{"formula": "K2ReH9", "sg": "P-62m", "xc": "ML-r2SCAN meta-GGA", "energy of formation [eV/atom]": -0.32}
{"formula": "orthorhombic GaMgPd2Sr2", "sg": "Ibam, no. 72", "xc": "ML-r2SCAN meta-GGA", "energy of formation [eV/atom]": -0.58}